Estimates, from a fitted model

cerium(IV) germanate possesses an ML-estimated refractive index of 2.1.
The ML-estimated refractive index n of AlCs2O21P7Tl2 lies near 1.61.
BaCaGe0.04C1.96O6 datasheet
ML-estimated index of refraction (typ.): 1.70